Predictions of a model fitted to DFT for real and hypothetical materials (not first-principles results)

According to ML-r2SCAN meta-GGA, PdIn3 (space group #136) has a shear elastic modulus of 24.0 GPa.